Estimates, from a fitted model

# ML-estimated highest zone-centre phonon frequency [cm⁻¹]; ML-estimated volume modulus [gigapascals]; ML-estimated formation enthalpy [eV per atom]
As₂InTb₂, 212, 66, -1.22
Na13Pd4, 194, 19.2, -0.09
FeIn₂MnO₆ (P2₁/c), 665, 181, -1.87
Al0.6In0.4N, 767, 173, -0.98
Cs₂LiN₆S₆Sr, 1438, 19.3, -0.37
LiNdO₈S₂, 1224, 65, -2.35
AgBi₃Cd₄O₉, 584, 77, -1.16
Na2CrAg3Se2S2, 345, 44.4, -0.65